Machine-learning estimates for possibly hypothetical materials (not first-principles results)

## a-Si0.6Al0.4O0.491N0.873
ML-r2SCAN with HSE06's shift results
remark: a learned potential made the glass; this method failed a lab check
optical constant n at 633 nm: 1.895

## orthorhombic K4Mn2O5 [Fddd]
ML-hybrid DFT (HSE06) results
birefringence Δn: 0.225